{"compound": "AgZnInS3", "space_group": "C222_1", "method": "ML-HSE06+D3", "volume [Å³ per atom]": 21.8}
{"compound": "TiZn2Ni3Sb2O10", "space_group": "P-3m1", "method": "ML-r2SCAN+U", "elastic constant (C13) [GPa]": 83}